the C15 NdPt2(100)/cubic RbGeI3(110) interface was studied in ML-r2SCAN+rVV10 (remark: this method failed a lab check), where its W_sep equals 1.40 J/m2.

Within ML-r²SCAN, Fe2Co3NiCuAg (R-3m) is found to have a predicted VBM–CBM gap of 0.00 eV.

a-Zn0.3Sn0.26In0.24Hf0.2O1.58 was studied in ML-r2SCAN+rVV10 (remark: a learned potential made the glass), where its Young's modulus of elasticity equals 117 GPa.

Ra2SrO3 (Fddd) was studied in ML-HSE06, where its high-frequency dielectric constant equals 3.72.

Within ML-r²SCAN, CaCu2Be2Si (Cmmm) is found to have a plasma frequency of 5.46 eV.

Within ML-r2SCAN+rVV10, Rb3InS3 (C2/m) (remark: without LO-TO splitting) is found to have a highest Γ-point phonon frequency of 339 cm-1.

PdGa2Te4 (I4/m) was studied in ML-r2SCAN+rVV10, where its bulk elastic modulus equals 33.5 GPa.

Within ML-r2SCAN with HSE06 band edges, P on Ge's site in Ag2ZnGeS4 (I-4) (in the growth that favours it most) (remark: further charges may be stable) is found to have a formation energy (EF = Eg/2) of 0.52 eV.